Machine-learning estimates, not calculations

{"compound": "R3m MoS2(0001) on Cmcm CaPtO3(010)", "method": "surrogate r2SCAN+rVV10", "interfacial work of separation [J m-2]": 0.82}
{"compound": "NbRu(110) (P4/mmm) on top of NbPd3(001) (I4/mmm)", "method": "surrogate r2SCAN+rVV10", "interfacial work of separation [J m-2]": 5.24}